Values estimated by a neural network for real and hypothetical materials (not first-principles results).

compound	symmetry	functional	result
HfNb₂N	P4/nmm, #129	ML-r2SCAN	interband part of Im ε(ω) at a photon energy of 1.25 eV 37.1
Zr₂Co₂Si	Cmmm, #65	ML-r2SCAN	lateral contraction ratio ν 0.311
CuI2S6	Fdd2	ML-r2SCAN	electron Fröhlich coupling constant 2.24
YMgPd₂Zn	I4̄m2, #119	ML-r2SCAN	mass per unit volume 6.87 g cm⁻³